In0.1875Ga0.8125As0.25Sb0.75/AlAs0.4375Sb0.5625 on InP(110) by ML-HSE06+SOC (remark: this method failed a lab check) => conduction band discontinuity ΔE_c (positive if higher in the second layer) 0.2 eV
ScCo2B2Fe [I4/mmm] by ML-DFT (r2SCAN) => heat of formation -0.4 eV per atom
Na2PdTe2 [Cmc2_1] by ML-DFT (r2SCAN) => predicted band gap E_g 0.7 eV
NaTeO2 [P6_3/mmc] by ML-DFT (r2SCAN) (remark: without LO-TO splitting) => top zone-centre optical mode 659 cm^-1